chalcopyrite-type CuPN2(101) with an orthorhombic Li2PdO2(001) overlayer by ML-r2SCAN+rVV10 (remark: this method failed a lab check) => work of separation 1.46 J/m²
Ta(110) in contact with W-terminated tungsten carbide-structured WC(0001) by ML-r2SCAN+rVV10 (remark: this method failed a lab check) => work of separation 5.60 J/m²